Approximate values from a learned model for real and hypothetical materials (not first-principles results):

Task: estimate the ML-r2SCAN result for the (001) Y5Sc2Al3O15 surface in Pnma (from the bulk band edges).
Answer: ionization potential 5.8 eV

Q: What does ML-HSE06 give for the (11-20) CdInPS surface in R3m (from the bulk band edges)?
A: The ionization potential is 5.9 eV.